README: all listed values are machine-learned estimates of what the stated method would give and should not be cited as calculations or measurements. Some random noise has been added.

The entry for Co(0001) on Al-ended LiAlO2(101) (γ-LiAlO2 structure) with 4.8e14 atoms/cm² of Al between them (remark: not checked against measurements) records the surrogate r2SCAN work of separation (relaxed separated slabs minus the joined interface, per unit area, with the impurity on its preferred side) as 2.2 J/m2.
Entry for Au(111) in contact with PdSi(111) (MnP structure) across an interface containing 12.0 atoms of F per square nanometre (remark: not checked against measurements): surrogate r2SCAN relaxed separation work (lower of the values for leaving the impurity on the film or on the substrate) = about 0.05 J/m2.
Surrogate r2SCAN work of separation (relaxed, with the impurity staying on whichever surface gives the lower energy) for RuAl(110) on Sr-ended SrHfO3(101) (orthorhombic perovskite structure) with B at a coverage of 0.30 ML trapped beneath the film (remark: not checked against measurements): about 1.64 J/m2.
The entry for TiSi-ended Mn5Si3-type Ti5Si3(0001) coated with Cu(001), with S impurities at 5.2e14 cm⁻² at the boundary (remark: this method has passed no lab check, and failed one on pairs that react) records the surrogate r2SCAN+rVV10 relaxed adhesion energy (work per area to split the interface, minimized over which surface keeps the impurity) as about 1.6 J/m².
If surrogate r2SCAN+rVV10 is used for the Ni(001)/ilmenite-type MgTiO3(10-14) interface after the addition of a sheet density of 6.7e14 S atoms per cm² (remark: this method failed a lab check: a work of adhesion's change between two substrates), the resulting work of separation (relaxed, with the impurity staying on whichever surface gives the lower energy) is 0.3 J/m².
The short answer is that the surrogate r2SCAN relaxed separation energy per unit area for an interface holding O at a coverage of 1/3 ML between Ir(001) and TiO2-ended BaTiO3(001) (cubic perovskite structure) (remark: not checked against measurements) is 0.6 J/m².
Within the surrogate r2SCAN approximation, the relaxed adhesion energy (work per area to split the interface, minimized over which surface keeps the impurity) for Pt(111)/corundum-type Al2O3(0001) with Cl at 12.8 atoms per nm² between film and substrate (remark: not checked against measurements) takes the value about 0.4 J/m2.
We report the surrogate r2SCAN work of separation after relaxation for an overlayer of Nb(110) on rutile-type SnO2(100) with 2.2 atoms/nm² of S at the buried interface (remark: not checked against measurements) as 2.87 J/m².
